Estimated by a model fitted to DFT

4H-SiC (P6_3mc), chlorine substituting for carbon next to nitrogen substituting for carbon by surrogate HSE => binding energy for (Cl_{C}–N_{C})^{+3} from Cl_{C}^{+2} + N_{C}^{+1} (energy cost of separating the pair) -0.68 eV
2H-WSe2, beryllium substituting for tungsten next to nitrogen substituting for selenium by ML-estimated HSE (remark: shallow levels aren't counted) => (−2/−3) triple acceptor level above the valence band 1.16 eV
orthorhombic Si2N2O (Cmc2_1), interstitial tin (Sn_{i}) diffusion, charge state 0 by ML-predicted r²SCAN => migration barrier 0.86 eV
HfO2 (Pca21), Cu on Hf's site next to Si on Hf's site by ML-predicted HSE => binding energy for (Cu_{Hf}–Si_{Hf})^{+2} from Cu_{Hf}^{+1} + Si_{Hf}^{+1} (energy cost of separating the pair) 0.73 eV
Y2O3 (Ia-3), Pd migration by the interstitial mechanism, bixbyite, charge +4 by ML-estimated r²SCAN => migration barrier 1.96 eV
Si, gold on a lattice site next to gold on a lattice site by ML-HSE => binding energy for (Au_{Si}–Au_{Si})^{0} from Au_{Si}^{0} + Au_{Si}^{0} (energy cost of separating the pair) 1.57 eV
diamond-cubic C (Fd-3m), interstitial arsenic (As_{i}) diffusion, charge state +3 by ML-HSE => migration barrier 4.5 eV
rhombohedral perovskite LaAlO3, gallium substituting for aluminum next to an interstitial potassium atom by ML-HSE => binding energy for EF at the VBM (energy cost of separating the pair) 0.02 eV
AlAs, silver substituting for aluminum next to calcium substituting for aluminum by ML-HSE => binding energy for (Ag_{Al}–Ca_{Al})^{-3} from Ag_{Al}^{-2} + Ca_{Al}^{-1} (energy cost of separating the pair) -0.59 eV
monoclinic Ga2O3, selenium substituting for oxygen next to an interstitial lithium atom by ML-estimated HSE (remark: shallow levels aren't counted) => (+5/+3) transition level above the valence band 0.44 eV
GaP, lithium substituting for gallium next to an interstitial iron atom by ML-estimated HSE => binding energy for (Li_{Ga}–Fe_{i})^{-2} from Li_{Ga}^{-2} + Fe_{i}^{0} (energy cost of separating the pair) 0.38 eV
zinc-blende SiGe, phosphorus substituting for silicon next to an interstitial copper atom, ordered arrangement of the alloy atoms by estimated HSE => binding energy for (P_{Si}–Cu_{i})^{0} from P_{Si}^{+1} + Cu_{i}^{-1} (energy cost of separating the pair) 0.61 eV